Surrogate-model predictions

We ran ML-r2SCAN+rVV10 on Co₂MnSi(111) (Fm3̄m)/MoTe₂(0001) (P6₃/mmc) (remark: this method failed a lab check: work of separation) and found that its work of separation is 1.48 J/m². When VP(101̄0) (P6₃/mmc)/AgYTe₂(001) (P4̄2₁m) is calculated with ML-r2SCAN+rVV10 (remark: this method failed a lab check: work of separation), the work of separation is 0.79 J/m². When SrN₆(001) (Fddd)/InP(100) (F4̄3m) is calculated with ML-r2SCAN+rVV10, the work of separation is 0.42 J/m². We ran ML-r2SCAN+rVV10 on YGe(010) (Cmcm)/Ti₂N(111) (P4₂/mnm) and found that its work of separation is 2.94 J/m². When Pmmn Ag3Sn(100) on Pm-3m ErMg(111) is calculated with ML-r2SCAN+rVV10, the work of separation is 2.32 J/m². We ran ML-r2SCAN+rVV10 on ScPO₄(100) (zircon structure) covered by AgMg(110) (remark: this method failed a lab check: a work of adhesion's change between two substrates) and found that its work of separation is 0.78 J/m². We ran ML-r2SCAN+rVV10 on NiSi₂(110) (Fm3̄m)/TiGa₃(112) (I4/mmm) and found that its work of separation is 2.2 J/m². When V₃B₂(110) (P4/mbm)/RbTbSe₂(101̄4) (R3̄m) is calculated with ML-r2SCAN+rVV10 (remark: this method failed a lab check: work of separation), the work of separation is 1.81 J/m². When Ba₂Bi₂O₅(101̄) (P2₁/c)/RbErO₂(101̄4) (R3̄m) is calculated with ML-r2SCAN+rVV10, the work of separation is 0.56 J/m². When Fm-3m TiC(100) on P4/mmm Sr2Nb5O9(001) is calculated with ML-r2SCAN+rVV10, the work of separation is 2.38 J/m². We ran ML-r2SCAN+rVV10 on ReB₂(101̄0) (rhenium diboride structure) covered by Rh(001) (remark: this method has passed no lab check, and failed one on pairs that react) and found that its work of separation is 5.61 J/m². When Zr₅Te₆(101̄0) (P3̄m1)/Nd₂O₂S(0001) (P3̄m1) is calculated with ML-r2SCAN+rVV10 (remark: this method failed a lab check: work of separation), the work of separation is 0.82 J/m². We ran ML-r2SCAN+rVV10 on CoPt(001) (P4/mmm)/Cu₂CdSiTe₄(001) (I4̄2m) (remark: this method failed a lab check: work of separation) and found that its work of separation is 2.41 J/m². When CsPbF₃(100) (Pm3̄m)/TmOI(001) (P4/nmm) is calculated with ML-r2SCAN+rVV10, the work of separation is 0.23 J/m². When CdP₂(100) (Pna2₁)/BaPdS₂(010) (Cmcm) is calculated with ML-r2SCAN+rVV10, the work of separation is 0.78 J/m². We ran ML-r2SCAN+rVV10 on Pnma PtSi(100) on Pm-3m SrTl(100) and found that its work of separation is 2.39 J/m². When Ni₃P(100) (I4̄)/BaHCl(001) (P4/nmm) is calculated with ML-r2SCAN+rVV10 (remark: this method failed a lab check: work of separation), the work of separation is 0.77 J/m². When TaN(101̄1) (P6̄m2)/Nb(110) (Im3̄m) is calculated with ML-r2SCAN+rVV10, the work of separation is 4.45 J/m². We ran ML-r2SCAN+rVV10 on Fm-3m Al(111) on Ibam SiS2(100) (remark: this method failed a lab check: work of separation) and found that its work of separation is 0.21 J/m². When Pm-3m YAg(110) on Pnma P2O5(100) is calculated with ML-r2SCAN+rVV10 (remark: this method failed a lab check: work of separation), the work of separation is 0.91 J/m². We ran ML-r2SCAN+rVV10 on ScAlN₂(110) (Pmc2₁) [wurtzite (10-10)]/Li₂PdO₂(011) (Immm) and found that its work of separation is 1.99 J/m². When Pm-3m YMg(100) on Fm-3m La(100) is calculated with ML-r2SCAN+rVV10, the work of separation is 2.04 J/m². When Cmcm TaB(001) on P-3m1 La2O3(01-11) is calculated with ML-r2SCAN+rVV10 (remark: this method failed a lab check: work of separation), the work of separation is 1.94 J/m². When V₃Sn(100) (Pm3̄n)/In(110) (I4/mmm) is calculated with ML-r2SCAN+rVV10, the work of separation is 2.14 J/m².